ML-DFT-r2SCAN gives amorphous Ni62Ta16Si22 (remark: a learned potential made the glass) a density of 9.95 g/cm³. ML-r²SCAN+rVV10 predicts that amorphous In72W17Zn11 oxide (remark: a learned potential made the glass) has a density of 6.89 g/cm³. ML-r²SCAN+rVV10 predicts that amorphous Te27Ba5.3Zr2.8O64.9 (remark: a learned potential made the glass) has a density of 5.43 g/cm³. ML-r²SCAN+rVV10 gives amorphous GaSbTeS (atomic ratio Ga:Sb:Te:S = 18:29:46:7) (remark: a learned potential made the glass) a density of 5.49 g/cm³. ML-r²SCAN+rVV10 gives amorphous Ti61B39 oxynitride with 37% N (remark: a learned potential made the glass) a density of 3.45 g/cm³. ML-r²SCAN+rVV10 gives amorphous GeSiTeS (atomic ratio Ge:Si:Te:S = 30:15:48:7) (remark: a learned potential made the glass) a density of 4.74 g/cm³. ML-DFT-r2SCAN gives amorphous ZrCaBP (atomic ratio Zr:Ca:B:P = 78:15:4:3) (remark: a learned potential made the glass) a density of 5.33 g/cm³. ML-DFT-r2SCAN predicts that amorphous WTi (atomic ratio W:Ti = 64:36) (remark: a learned potential made the glass) has a density of 13.75 g/cm³. ML-r²SCAN+rVV10 predicts that amorphous GeTeS (atomic ratio Ge:Te:S = 34:55:11) (remark: a learned potential made the glass) has a density of 5.07 g/cm³. ML-r²SCAN+rVV10 gives amorphous In31Al41Te25Se3 (remark: a learned potential made the glass) a density of 4.97 g/cm³. ML-DFT-r2SCAN gives amorphous Ni64P18W18 (remark: a learned potential made the glass) a density of 10.84 g/cm³. ML-r²SCAN+rVV10 gives amorphous Si59Mg23Al18 oxide (remark: a learned potential made the glass) a density of 2.58 g/cm³. ML-r²SCAN+rVV10 gives non-crystalline 62.8SiO2–28.2B2O3–9ZrO2 (mol%) (remark: a learned potential made the glass) a density of 2.26 g/cm³. ML-DFT-r2SCAN predicts that amorphous FeCoTa (atomic ratio Fe:Co:Ta = 78:12:10) (remark: a learned potential made the glass) has a density of 9.17 g/cm³. ML-r²SCAN+rVV10 predicts that amorphous As23Ge27S50 (remark: a learned potential made the glass) has a density of 3.38 g/cm³. ML-r²SCAN+rVV10 gives amorphous Si19Se70Te11 (remark: a learned potential made the glass) a density of 3.93 g/cm³.